A fitted model's guesses for real and hypothetical materials:

formula	symmetry	system	functional	surface energy γ [J m-2]
MgCo	Pm-3m	(111) surface	ML-r2SCAN meta-GGA	1.28
Hf2Zn3Al intermetallic	Cmmm	(131) surface plane	ML-r2SCAN meta-GGA	1.78
Ni2Zr	I4/mcm	(112) surface	ML-r2SCAN meta-GGA	2.07
ZnGaAlGeN4	Pc	(010) surface plane	ML-r2SCAN meta-GGA	1.94
Li2In2Se3S	C2	(30-1) surface plane	ML-r2SCAN meta-GGA	0.51
AgBiCl4	C2/c	(11-1) surface	ML-r²SCAN+rVV10	0.23
Na2Sr2Zn15 intermetallic	R-3m	(21-31) surface plane	ML-DFT (PBEsol)	0.87
Zr4SiP3	P63/mmc	(10-11) surface plane	ML-r2SCAN meta-GGA	1.58
C10H16O2	P4mm	(112) surface	ML-r2SCAN meta-GGA	0.07
titanium hafnium oxide TiHfO4	P2/c	(010) surface plane	ML-r2SCAN meta-GGA	1.15
YPd12Sn3 intermetallic	P4/mmm	(111) surface plane	ML-r2SCAN meta-GGA	1.47
PoS	P2	(010) surface plane	ML-r²SCAN+rVV10	0.26
cadmium zinc antimonide CdZnSb2	P212121	(001) surface plane	ML-r2SCAN meta-GGA	0.37
NiSe6I2	P-1	(001) surface plane	ML-r²SCAN+rVV10	0.16
silver magnesium indium selenide AgMg2InSe4	Pmn21	(120) surface plane	ML-r2SCAN meta-GGA	0.40
Ta2CuAl3	P63/mmc	(10-10) surface	ML-r2SCAN meta-GGA	2.26